| Formula | Space group | Method | Estimated Eg [eV] |
|---|---|---|---|
| Sr₅YSe₆ | C2/m | ML-r²SCAN+rVV10 | 0.00 |